| formula | functional | remark | static dielectric constant |
|---|---|---|---|
| non-crystalline Al₃₃Ti₅.₈O₆₁.₂ | ML-DFT (r2SCAN) | a learned potential made the glass | 10.7 |
| amorphous Ta85Fe15 oxide | ML-DFT (r2SCAN) | a learned potential made the glass | 18.8 |
| amorphous Hf50Y31Ti19 oxide | ML-DFT (r2SCAN) | a learned potential made the glass | 20.8 |
| non-crystalline Hf–Al–O–N (32.5 at.% Hf, 4.4 at.% Al, 46.1 at.% O and 17 at.% N) | ML-DFT (r2SCAN) | a learned potential made the glass | 21.2 |
| non-crystalline SnSiTe (atomic ratio Sn:Si:Te = 10:12:78) | ML-DFT (r2SCAN) | a learned potential made the glass | 28.7 |
| non-crystalline ZrTeSe (atomic ratio Zr:Te:Se = 52:10:38) | ML-DFT (r2SCAN) | a learned potential made the glass | 19.9 |
| non-crystalline GeTeSe (atomic ratio Ge:Te:Se = 10:44:46) | ML-DFT (r2SCAN) | a learned potential made the glass | 19.9 |
| amorphous As13Sb11Se76 | ML-DFT (r2SCAN) | a learned potential made the glass | 13.6 |
| non-crystalline Zn₃₆Mg₁₄O₅₀ | ML-DFT (r2SCAN) | a learned potential made the glass | 11.1 |
| non-crystalline Hf–Y–O–N (28.7 at.% Hf, 7.2 at.% Y, 55.8 at.% O and 8.3 at.% N) | ML-DFT (r2SCAN) | a learned potential made the glass | 20.6 |
| non-crystalline Nb₁₉.₅Al₁₁.₄Ca₁.₆O₆₇.₅ | ML-DFT (r2SCAN) | a learned potential made the glass | 15.9 |
| amorphous W67Hf33 oxide | ML-DFT (r2SCAN) | a learned potential made the glass | 11.1 |
| non-crystalline Si₁₆.₈Al₁₂.₅Y₇.₃O₆₃.₄ | ML-DFT (r2SCAN) | a learned potential made the glass | 7.7 |
| amorphous Te72Al19Si9 oxide | ML-DFT (r2SCAN) | a learned potential made the glass | 15.3 |
| non-crystalline InAsSe (atomic ratio In:As:Se = 19:34:47) | ML-DFT (r2SCAN) | a learned potential made the glass | 16.7 |
| amorphous Ta44Hf41Zr15 oxide | ML-DFT (r2SCAN) | a learned potential made the glass | 19.3 |
| non-crystalline Te₁₉Ti₁₄.₃O₆₆.₇ | ML-DFT (r2SCAN) | a learned potential made the glass | 24.3 |
| non-crystalline In₁₅.₉Zn₈.₇Sn₇.₆Ta₅.₇O₆₂ | ML-DFT (r2SCAN) | a learned potential made the glass | 16.6 |
| amorphous Al34Si31B26Sr9 oxynitride with 20% N | ML-DFT (r2SCAN) | a learned potential made the glass | 6.70 |
| GeO₂-ZnO-SnO₂-Ga₂O₃ glass (25.1 mol% ZnO, 23 mol% SnO₂ and 9.3 mol% Ga₂O₃, balance GeO₂) | ML-DFT (r2SCAN) | a learned potential made the glass | 11.1 |
| non-crystalline Zn₂₀.₈P₁₁.₉Hf₄.₆In₁.₂O₆₁.₅ | ML-DFT (r2SCAN) | a learned potential made the glass | 10.2 |
| amorphous Zn35Mg23W22In20 oxide | ML-DFT (r2SCAN) | a learned potential made the glass | 14.0 |
| non-crystalline Al–O–N (43 at.% Al, 42.2 at.% O and 14.8 at.% N) | ML-DFT (r2SCAN) | a learned potential made the glass | 9.0 |
| amorphous Si76Al19B5 oxide | ML-DFT (r2SCAN) | a learned potential made the glass | 4.21 |
| amorphous Ge44In19Te22Se15 | ML-DFT (r2SCAN) | a learned potential made the glass | 28.6 |
| amorphous Si79C14Zr7 oxide | ML-DFT (r2SCAN) | a learned potential made the glass | 4.25 |
| amorphous In76Hf24 oxide | ML-DFT (r2SCAN) | a learned potential made the glass | 17.3 |
| amorphous Sn24W16Se60 | ML-DFT (r2SCAN) | a learned potential made the glass | 20.1 |
| non-crystalline In₁₈.₈Y₁₀.₆Ga₇Zn₄.₅O₅₉.₁ | ML-DFT (r2SCAN) | a learned potential made the glass | 15.9 |
| non-crystalline Ta₂₅.₇₂Ti₁.₁₆Nb₁.₄₅La₀.₅₈O₇₁.₁ | ML-DFT (r2SCAN) | a learned potential made the glass | 19.9 |
| amorphous Hf83Mg12Y5 oxynitride with 50% N | ML-DFT (r2SCAN) | a learned potential made the glass | 23.5 |
| non-crystalline Hf–Al–Sc–O–N (30.7 at.% Hf, 9.5 at.% Al, 3 at.% Sc, 10.2 at.% O and 46.6 at.% N) | ML-DFT (r2SCAN) | a learned potential made the glass | 22.9 |